hexagonal Ti₂AlC(0001)/hexagonal InGaO₃(0001)
functional: ML-r²SCAN+rVV10
interface dipole Δ: 0.3 eV

cubic TbHg(100)/cuprite Cu₂O(111)
functional: ML-r²SCAN+rVV10
interface dipole Δ: -1.0 eV

Pbcn BiVO4(010) on Pnma CaSc2O4(001)
functional: ML-r²SCAN+rVV10
interface dipole Δ: 1.1 eV

cubic K₂PtCl₆(100)/stannite Ag₂ZnSnS₄(001)
functional: ML-r²SCAN+rVV10
interface dipole Δ: -0.8 eV

tetragonal Sn(100)/cubic LiBr(100)
functional: ML-r²SCAN+rVV10
interface dipole Δ: 0.1 eV

trigonal HfTe₂(0001)/monoclinic HfO₂(10-1)
functional: ML-r²SCAN+rVV10
interface dipole Δ: -0.3 eV

P63/mmc Nb2GaC(0001) on I41/a SrAu2O4(100)
functional: ML-r²SCAN+rVV10
interface dipole Δ: -0.7 eV

orthorhombic CaBr₂(100)/cubic ZnS(110)
functional: ML-r²SCAN+rVV10
interface dipole Δ: 0.5 eV

orthorhombic LaInO₃(100)/tetragonal SrWO₄(001)
functional: ML-r²SCAN+rVV10
interface dipole Δ: -0.1 eV

fcc Co(100)/tetragonal BaO₂(001)
functional: ML-r²SCAN+rVV10
interface dipole Δ: 0.0 eV

cubic MgAg(110)/orthorhombic Bi₂TeO₆(010), lattice match 2
functional: ML-r²SCAN+rVV10
interface dipole Δ: -1.3 eV

monoclinic Zn₂V₂O₇(110)/rhombohedral KDyS₂(10-14)
functional: ML-r²SCAN+rVV10
interface dipole Δ: 0.8 eV